Approximate values from a learned model for materials that may not exist (not first-principles results).

- amorphous Zr75Ba14Al11 oxynitride with 11% N: ML-r²SCAN+rVV10 (remark: a learned potential made the glass) mean bond length 2.236 Å